Approximate values from a learned model for known or invented materials.

Within ML-r2SCAN meta-GGA, FeGaS7Sm3 (P63) is found to have an elastic constant C44 of 35.3 GPa.
Within ML-r2SCAN meta-GGA, AlPtZn4 (F-43m) is found to have an elastic constant C44 of 65.2 GPa.
Au5Na3S4 (Ccc2) was studied in ML-r2SCAN meta-GGA, where its elastic constant C44 equals 8.0 GPa.
Ba3InTi2 (Cmmm) was studied in ML-r2SCAN meta-GGA, where its elastic constant C44 equals 15.5 GPa.